Surrogate-model predictions for materials that may not exist

Q: What does ML-r2SCAN give for non-crystalline LaSiSrOx (La:Si:Sr = 48:42:10) (remark: a learned potential made the glass)?
A: The predicted band gap Eg including band-tail states is 4.44 eV.

Q: What does ML-r2SCAN give for Zr2SO6 (P21/c)?
A: The r2SCAN-calculated ε_inf is 4.32.

Task: estimate the ML-r2SCAN+U result for tetragonal TiCrSnO₆ (P4₂nm) (remark: without LO-TO splitting).
Answer: top zone-centre optical mode 789 cm^-1

Q: What does ML-r2SCAN give for monoclinic MgTiO₃ (C2/c)?
A: The electron band mass is 4.9 m0.

Q: What does ML-r2SCAN+rVV10 give for monoclinic Cs₂RhYS₄ (P2/m)?
A: The effective mass of holes is 1.28 m0.

Task: estimate the ML-r2SCAN result for tetragonal YRh₂Ga₂ (I4/mmm).
Answer: predicted band gap Eg 0.00 eV

Q: What does an ML model of a dielectric-dependent hybrid + spin-orbit coupling give for β-Al0.5Ga1.5O3/β-Al0.25In0.25Ga1.5O3 on β-In0.25Ga1.75O3(001) (remark: this method failed a lab check)?
A: The barrier height for electrons going from β-Al₀.₅Ga₁.₅O₃ to β-Al₀.₂₅In₀.₂₅Ga₁.₅O₃ is -0.31 eV.

Q: What does ML-r2SCAN+rVV10 give for fluorite-type NiSi₂(110) grown on tetragonal YSi₂(001), lattice match 3 (remark: this method failed a lab check)?
A: The work per unit area to separate the interface into two free surfaces is 1.86 J m-2.

Q: What does an ML model of the study of adsorption in HSE06 (starting from r2SCAN's structures) give for the (100) surface of cubic CsK₂As (Fm3̄m)?
A: The DFT-HSE06 adsorption energy of atomic oxygen is 0.40 eV.

Task: estimate the ML-r2SCAN+rVV10 result for the (0001) surface of Cu2IBr (P3m1).
Answer: ionization energy 5.01 eV

Task: estimate the ML-r2SCAN result for WGe₂ in contact with ZnO(0001̄).
Answer: interface energy E_int 1.35 J m-2

Q: What does an ML model of a dielectric-dependent hybrid + spin-orbit coupling give for the KₓNa₁₋ₓTaO₃ (x = 0.5)/KTaO₃ heterojunction, strained to SrTiO₃ (001) (remark: this method failed a lab check)?
A: The barrier height for holes going from K₀.₅Na₀.₅TaO₃ to KTaO₃ is 0.01 eV.